Predictions of a model fitted to DFT

| Compound | Symmetry | Functional | Static dielectric constant |
|---|---|---|---|
| Cu1 K1 S4 Y2 | P3m1, #156 | ML-r²SCAN+rVV10 | 12.8 |
| Co1 Ge1 Na2 S4 | C2/m, #12 | ML-r²SCAN and HSE06 | 9.4 |
| As3 Ca6 Cd3 P5 Tl2 | P4₂/mnm, #136 | ML-r²SCAN and r²SCAN+rVV10 | 23.2 |
| C1 F6 N2 Sn2 | I4mm, #107 | ML-r²SCANh | 5.94 |
| Ga1 La1 N2 | I4̄2d, #122 | ML-r2SCAN | 27.7 |
| PbC2O4 | P21/c | ML-r2SCAN | 14.7 |
| Cu6 Nb1 Se8 V1 | P4̄2m, #111 | ML-r2SCAN | 7.6 |
| O9 Si2 Sr3 W1 | C2/m, #12 | ML-r²SCAN and HSE06 | 16.9 |
| Be1 La3 S10 Sc1 Tm2 | P2₁/c, #14 | ML-r²SCAN and HSE06 | 18.2 |
| CuRbF6 | R-3 | ML-r²SCAN and HSE06 | 5.30 |
| As7 Ge3 Mg2 P1 Sn2 | C2, #5 | ML-r2SCAN | 14.0 |
| AlIn2AsP2 | P63mc | ML-HSE06+D3 | 11.2 |
| MnC₆O₆N₂H₆Se₂F₆ | P1̄, #2 | ML-r²SCAN+U+rVV10 and HSE06 | 4.20 |
| F40 K18 Na12 Sr5 | R3̄, #148 | ML-r2SCAN | 6.8 |
| B2 Ca3 O6 | Pnnm, #58 | ML-r2SCAN | 8.3 |
| Al1 O3 Sn1 | P3̄1m, #162 | ML-r²SCAN and r²SCAN+rVV10 | 8.1 |
| C2 N2 O2 Sr1 | R3c, #161 | ML-r²SCANh | 8.5 |
| Sc17Mo3TcO35F | P1 | ML-r2SCAN | 22.1 |
| Ag2 Ga1 Hg4 In1 Se8 | C2, #5 | ML-HSE06 | 16.1 |
| Ag1 Na1 O1 | I4/mmm, #139 | ML-r2SCAN | 6.18 |
| Ca1 Gd1 O12 P3 Th1 | P1, #1 | ML-r2SCAN | 11.9 |
| Ge3 Li4 O16 Sn3 Ta2 | Cm, #8 | ML-r²SCAN+U, with HSE06's ε∞ | 23.6 |
| Ag2 Ba2 Hf1 Pt2 S7 | P2₁/c, #14 | ML-r²SCAN and r²SCAN+rVV10 | 15.5 |
| Ba1 Cd1 Nd2 S5 | I4/mcm, #140 | ML-r2SCAN | 22.4 |
| Gd1 Nb1 O28 Sn2 V8 | P1̄, #2 | ML-PBE0 | 10.8 |
| As2 O6 Sn1 Tl2 | R3̄m, #166 | ML-r2SCAN | 18.3 |
| Cd1 In1 La3 S7 | P6₃, #173 | ML-r2SCAN | 18.9 |
| VH4FeBr3 | P1 | ML-r²SCAN+U+rVV10 and HSE06 | 6.48 |
| Ag1 F1 | Fm3̄m, #225 | ML-r2SCAN | 10.8 |
| Ge1 S1 Se1 | P2₁/c, #14 | ML-r²SCAN and r²SCAN+rVV10 | 7.6 |
| Ba5 O14 S3 U1 | P1, #1 | ML-r²SCAN+rVV10 | 13.0 |
| Cu3 Ge1 Nb3 O11 | C2, #5 | ML-r²SCAN+U and HSE06 | 29.2 |